Surrogate-model predictions

Task: estimate the ML-r2SCAN+rVV10 result for Pm-3m Ca3BiN(100) on Fm-3m KCl(100).
Answer: work of separation 0.4 J/m²

Task: estimate the ML-r2SCAN+rVV10 result for Pnma IrSi(101) on Pm-3m TbHg(110).
Answer: work of separation 2.83 J/m²

Q: What does ML-r2SCAN+rVV10 give for hexagonal molybdenum ditelluride (0001) covered by TbHg (111) (remark: this method failed a lab check: work of separation)?
A: The work of separation is 1.28 J/m².

Q: What does ML-r2SCAN+rVV10 give for rubidium calcium fluoride (110) covered by gold (100) (remark: this method failed a lab check: work of separation)?
A: The work of separation is 0.54 J/m².

Q: What does ML-r2SCAN+rVV10 give for P63/mmc Ti2GaN(0001) on R-3m Bi2GeTe4(0001) (remark: this method failed a lab check: work of separation)?
A: The work of separation is 2.14 J/m².

Task: estimate the ML-r2SCAN+rVV10 result for potassium iodide (100) covered by Cs₂HgO₂ (001).
Answer: work of separation 0.16 J/m²

Q: What does ML-r2SCAN+rVV10 give for I4/mmm TiH2(101) on P6/mmm SrPd5(11-21)?
A: The work of separation is 2.57 J/m².

Q: What does ML-r2SCAN+rVV10 give for Mo₃Te₄ (10-11) covered by LaNi₂ (100)?
A: The work of separation is 2.07 J/m².

Q: What does ML-r2SCAN+rVV10 give for strontium selenide (100) covered by Ba₂OTe (001)?
A: The work of separation is 0.31 J/m².

Task: estimate the ML-r2SCAN+rVV10 result for CsS (010) covered by cubic carbon (111).
Answer: work of separation 1 J/m²

Task: estimate the ML-r2SCAN+rVV10 result for the Ti-terminated Mn5Si3-structured pentatitanium trisilicide (0001)/magnesium (0001) interface (remark: this method has passed no lab check, and failed one on pairs that react).
Answer: work of separation 1.81 J/m²

Q: What does ML-r2SCAN+rVV10 give for diiron boride (001) covered by Nb₅Te₄ (110)?
A: The work of separation is 2.03 J/m².

Q: What does ML-r2SCAN+rVV10 give for CaZn₂P₂ (10-11) covered by AlGaN₂ (010) [wurtzite (10-10)]?
A: The work of separation is 1.14 J/m².

Task: estimate the ML-r2SCAN+rVV10 result for Cmcm YGe(010) on Fd-3m YPt2(110).
Answer: work of separation 2.96 J/m²

Q: What does ML-r2SCAN+rVV10 give for LuPd (100) covered by titanium aluminide (101)?
A: The work of separation is 3.13 J/m².

Q: What does ML-r2SCAN+rVV10 give for thorium monoselenide (100) covered by hafnium (10-11)?
A: The work of separation is 2.07 J/m².

Task: estimate the ML-r2SCAN+rVV10 result for titanium (10-11) covered by trinickel boride (010).
Answer: work of separation 5.6 J/m²

Task: estimate the ML-r2SCAN+rVV10 result for barium fluoride (110) covered by molybdenum (110) (remark: this method failed a lab check: work of separation).
Answer: work of separation 0.63 J/m²

Q: What does ML-r2SCAN+rVV10 give for ruthenium (10-11) covered by Nb₃Si (100)?
A: The work of separation is 5.11 J/m².

Q: What does ML-r2SCAN+rVV10 give for platinum (111) covered by Pd₃Sn (111)?
A: The work of separation is 3.63 J/m².

Q: What does ML-r2SCAN+rVV10 give for LaZn (100) covered by palladium monogermanide (011)?
A: The work of separation is 2.78 J/m².

Task: estimate the ML-r2SCAN+rVV10 result for Fm-3m SrO(100) on Pnma YCrO3(100).
Answer: work of separation 1.07 J/m²

Q: What does ML-r2SCAN+rVV10 give for barium zincate (01-12) covered by calcium selenide (100)?
A: The work of separation is 1.18 J/m².

Q: What does ML-r2SCAN+rVV10 give for P6322 Ni3N(10-11) on Pnma PtSi(011)?
A: The work of separation is 3.88 J/m².